Estimated by a model fitted to DFT

P63/mmc Tc(10-10) on I4/mmm TiGa3(112); surrogate r2SCAN+rVV10; work of separation per unit area: 3.88 J m⁻²
Fm-3m Au(111) on Fm-3m RbCl(100); surrogate r2SCAN+rVV10 (remark: this method failed a lab check: work of separation); work of separation per unit area: 0.4 J m⁻²
Fd-3m Bi2Ru2O7(111) on R-3m RbNdSe2(0001); surrogate r2SCAN+rVV10 (remark: this method failed a lab check: work of separation); work of separation per unit area: 0.51 J m⁻²
I41md TaP(001) on F-43m GaAs(110); surrogate r2SCAN+rVV10 (remark: this method failed a lab check: work of separation); work of separation per unit area: 2.99 J m⁻²
Pmmn Cu3Sn(001) on P63/mmc Ti3SiC2(0001); surrogate r2SCAN+rVV10; work of separation per unit area: 3.52 J m⁻²
Pm-3m RbAu(100) on P42/nmc ZrO2(001); surrogate r2SCAN+rVV10; work of separation per unit area: 0.43 J m⁻²
P-3m1 MgI2(01-11) on R3c BiAlO3(11-20); surrogate r2SCAN+rVV10; work of separation per unit area: 0.79 J m⁻²
Pm-3m TiTc(110) on Cmcm Zr3AlN(001); surrogate r2SCAN+rVV10; work of separation per unit area: 3.74 J m⁻²
Fddd RuGa2(001) on F-43m GaAs(111)B; surrogate r2SCAN+rVV10; work of separation per unit area: 1.67 J m⁻²
P63/mmc NbSe2(0001) on P63mc AlN(10-10); surrogate r2SCAN+rVV10 (remark: this method failed a lab check: work of separation); work of separation per unit area: 0.76 J m⁻²
Pnnm NiSb2(010) on I4/mmm La2BiO2(101); surrogate r2SCAN+rVV10; work of separation per unit area: 0.95 J m⁻²
Fd-3m LiZn(100) on Fd-3m Ge(100); surrogate r2SCAN+rVV10 (remark: this method failed a lab check: work of separation); work of separation per unit area: 1.81 J m⁻²